Neural-network predictions for real and hypothetical materials.

Compound	Space group	Theory	Electronic polarizability [Å³ per formula unit]
Ba6HoIn(BO3)6	R-3	ML-r2SCAN meta-GGA	44.4
Hg2CdSr12S5O10	P2_1, no. 4	ML-r2SCAN meta-GGA	69
Sr3Cu2Sc2O5Mo2	I4/mmm	ML-HSE06 hybrid DFT	30.8
YbRbP2O7	Pca2_1, no. 29	ML-HSE06 hybrid DFT	13.4